ML-r²SCAN+rVV10 gives FeV4S8 (space group F-43m) an ω<sub>p</sub> of 1.0 eV.
ML-r2SCAN predicts that SrCaAu2In4 (space group Amm2) has an ω<sub>p</sub> of 4.1 eV.
ML-r²SCAN+U predicts that TiSnO<sub>2</sub> (space group Pm) has an ω<sub>p</sub> of 5.3 eV.
ML-r²SCAN+rVV10 gives AgInAsSe4 (space group Imma) an ω<sub>p</sub> of 2.1 eV.
ML-r2SCAN predicts that Sr<sub>2</sub>PtSn<sub>6</sub> (space group P-3m1) has an ω<sub>p</sub> of 4.3 eV.
ML-r2SCAN gives Sc<sub>6</sub>RhAl<sub>3</sub> (space group P-4m2) an ω<sub>p</sub> of 1.8 eV.
ML-r2SCAN predicts that SrNi<sub>9</sub>As<sub>5</sub> (space group P6<sub>3</sub>/mmc) has an ω<sub>p</sub> of 2.4 eV.
ML-r2SCAN gives Al<sub>2</sub>In<sub>13</sub>Ag<sub>6</sub>Sn<sub>2</sub> (space group P4/mbm) an ω<sub>p</sub> of 5.4 eV.
ML-r2SCAN gives Ba2SrInRh (space group C2/m) an ω<sub>p</sub> of 2.0 eV.
ML-r²SCAN, from the Fermi surface gives Ca<sub>6</sub>Er<sub>2</sub>Al<sub>5</sub>Zn<sub>8</sub>Co<sub>3</sub> (space group R-3) an average Drude plasma frequency of 2.2 eV.
ML-r2SCAN gives TbHf<sub>2</sub>Al<sub>4</sub>Ru<sub>2</sub>C<sub>5</sub> (space group Amm2) an ω<sub>p</sub> of 2.7 eV.
ML-r²SCAN, from the Fermi surface predicts that Hf<sub>9</sub>TiIn<sub>2</sub> (space group P4/mmm) has an average Drude plasma frequency of 2.6 eV.
ML-r2SCAN predicts that Y<sub>2</sub>NbCu (space group P2<sub>1</sub>/m) has an ω<sub>p</sub> of 2.5 eV.
ML-r2SCAN predicts that V<sub>3</sub>Fe<sub>4</sub>Co<sub>2</sub>Ni<sub>3</sub> (space group P6<sub>3</sub>mc) has an ω<sub>p</sub> of 2.3 eV.
ML-r2SCAN predicts that Cu<sub>6</sub>Ir<sub>4</sub>Pd<sub>5</sub> (space group Cmcm) has an ω<sub>p</sub> of 3.7 eV.
ML-r2SCAN gives La<sub>2</sub>HfCoNi<sub>3</sub>Ge<sub>3</sub> (space group F-43m) an ω<sub>p</sub> of 2.1 eV.
ML-r2SCAN predicts that NiPd6Zn2 (space group P42/mnm) has an ω<sub>p</sub> of 4.1 eV.
ML-r2SCAN predicts that Mg5Mn10In3Ag3 (space group P4/mmm) has an ω<sub>p</sub> of 3.4 eV.
ML-r2SCAN gives Sr<sub>3</sub>Sc<sub>3</sub>AlIn<sub>4</sub>Au<sub>5</sub> (space group Ima2) an ω<sub>p</sub> of 2.6 eV.
ML-r2SCAN gives Y<sub>3</sub>Mg<sub>6</sub>Sc<sub>3</sub>Ir<sub>2</sub>Au<sub>4</sub> (space group P-62m) an ω<sub>p</sub> of 3.1 eV.
ML-r²SCAN+rVV10 gives Y2TeSe (space group R-3m) an ω<sub>p</sub> of 3.2 eV.
ML-r²SCAN+rVV10 predicts that OZrP (space group P4/nmm) has an ω<sub>p</sub> of 4.7 eV.
ML-r2SCAN gives MgAu8Al2 (space group P4/mbm) an ω<sub>p</sub> of 6.5 eV.
ML-r2SCAN predicts that YHf<sub>6</sub>Zr (space group P-6m2) has an ω<sub>p</sub> of 3.1 eV.